Approximate values from a learned model for real and hypothetical materials (not simulated directly)

ML-r2SCAN+rVV10 with HSE06 band edges predicts that I4/mmm TiAl3(101) on Fddd RuAl2(001) (remark: this method failed a lab check) has a Φ_Bn of 0.72 eV. ML-HSE06 predicts that palladium at the strontium position in SnAu2SrSe4 (space group I222, #23) (remark: further charges may be stable) has a charge-state transition level (0/−) referenced to the VBM of 0.31 eV. ML-r²SCAN predicts that the (110) surface of Ca2InGa (space group Fm-3m) has a vacuum work function of 3.21 eV. ML-r2SCAN+U gives Rh2GaFeO6 (space group P-6m2, #187) a compression modulus of 227 GPa. ML-r2SCAN and r2SCAN+rVV10 gives Ba2GaSbO (space group P21/m) an optical dielectric constant of 9.8. ML-r2SCAN on a learned potential's paths gives V_Be migration in beryllium sulfide (space group F-43m, #216) (ion charge: 2, path: the easiest) a migration energy of 1.70 eV. ML-r2SCAN+U predicts that ScNi2ErO5 (space group Pna21, #33) (remark: 4f levels left out) has a predicted band gap of 3.27 eV. ML-r2SCAN+rVV10 gives a V(110) coating on orthorhombic perovskite-type LaInO3(001) (remark: this method failed a lab check) a W_sep of 3.66 J/m2. ML-HSE06 + SOC gives CdSe/Hg0.125Mg0.875Se0.375Te0.625 on MgSe0.375Te0.625(001) (remark: this method failed a lab check) a barrier height for electrons going from CdSe to Hg0.125Mg0.875Se0.375Te0.625 of 1.01 eV. ML-r2SCAN+rVV10 gives Ca2SbI (space group P2/m, #10) a compression modulus of 27.8 GPa. ML-HSE06 + SOC predicts that the AlSb0.75As0.25/AlSb0.6875As0.3125 heterojunction, pseudomorphic on GaSb(001) (remark: this method failed a lab check) has a barrier height for electrons going from AlAs0.25Sb0.75 to AlAs0.3125Sb0.6875 of -0.05 eV. ML-r2SCAN+rVV10 gives Ag4Ga6Ge2Se5S2 (space group Fd-3m, #227) a hole eff. mass of 0.75 m_0. ML-r²SCAN predicts that a Pt3Hf gate electrode on a-HfSiO4 (remark: a learned potential made the glass; this method failed a lab check) has an eWF of 4.84 eV. ML-r2SCAN+rVV10 predicts that fluorine (space group Pa-3, #205) has a hole eff. mass of 8.7 m_0. ML-r2SCAN+U predicts that Ni2CuSbO6 (space group R3, #146) has a hole eff. mass of 5.4 m_0. ML-r²SCAN gives Rh2ZnAl2Mg7 (space group Fmmm, #69) a predicted band gap of 0.00 eV. ML-r²SCAN gives a neutral O vacancy in La3BiO6 (space group P21/c) (O-rich) a defect formation energy of 4.47 eV. ML-r2SCAN and r2SCAN+rVV10 gives Dy3CuSiSe7 (space group P63) an ε_s of 15.6. ML-r²SCAN gives Ga2Mg4Ba (100) (space group I4/mmm, #139) a vacuum work function of 3.29 eV. ML-r²SCAN predicts that Ag5Ga3Al2Y3Sr2 (space group C2/m, #12) has a shear modulus of elasticity of 32.1 GPa. ML-r²SCAN gives the BP(001)/ScNi2Ga interface a specific interface energy γ_i of 0.57 J/m2. ML-r2SCAN+rVV10 gives a-Al-Hf-O-N (cation ratio Al:Hf = 58:42, N/(N+O) = 0.17) (remark: a learned potential made the glass) a formation energy of -3.08 eV/atom. ML-r²SCAN gives Th6Ti6Pb7O38 (space group Cmmm) an optical dielectric constant of 5.61. ML-r²SCAN gives CuV (011) (space group Pbcm, #57) an E_ads of CO (r2SCAN) of -2.36 eV.